Estimated by a model fitted to DFT

ML-r2SCAN+rVV10 predicts that cubic ScPt3(100) on top of tetragonal Ba2ZrO4(001) (remark: this method failed a lab check: work of separation) has a work of separation of 1.09 J/m².
ML-r2SCAN+rVV10 gives cubic trimolybdenum silicide (110) on top of cubic Ta3Al2C(100) a work of separation of 5.22 J/m².
ML-r2SCAN+rVV10 predicts that I4/mcm Pt3Ge(112) on F-43m AlAs(110) (remark: this method failed a lab check: work of separation) has a work of separation of 1.98 J/m².
ML-r2SCAN+rVV10 predicts that hexagonal yttrium disilicide (11-20) on top of cubic Ca3PN(100) (remark: this method failed a lab check: work of separation) has a work of separation of 1.35 J/m².
ML-r2SCAN+rVV10 gives cubic indium oxide (110) on top of monoclinic hafnium trisulfide (001) a work of separation of 0.48 J/m².
ML-r2SCAN+rVV10 gives aluminum(111) on top of TiAl-terminated Ti3AlN(111) (remark: this method has passed no lab check, and failed one on pairs that react) a work of separation of 3.16 J/m².
ML-r2SCAN+rVV10 predicts that Pm-3m Ni3Ge(110) on Fm-3m ThN(100) has a work of separation of 3.53 J/m².
ML-r2SCAN+rVV10 predicts that orthorhombic Li2PdO2(011) on top of orthorhombic barium zinc oxysulfide (001) has a work of separation of 0.36 J/m².